Surrogate-model predictions for materials that may not exist (not first-principles results):

Compound & Functional & Remark & Young's modulus [GPa] \\
\hline
a-Ag$_{29}$Ge$_{27}$In$_{12}$Se$_{32}$ & ML-r2SCAN+rVV10 & a learned potential made the glass & 42.6 \\